Calculated results with some random noise added

{"compound": "wurtzite AlN", "space_group": "P63mc", "system": "substitutional Ti on the Al site paired with Be at a site normally held by Al at nearest-neighbour distance", "method": "approximate HSE06", "binding energy of the complex formed via Be_Al(0) + Ti_Al(+1) → Be_Al–Ti_Al(+1) [eV]": 0.07}
{"compound": "wurtzite GaN", "space_group": "P63mc", "system": "Si on the Ga site paired with the Ga vacancy", "method": "approximate HSE06", "binding energy with pair and constituents neutral [eV]": 2.59}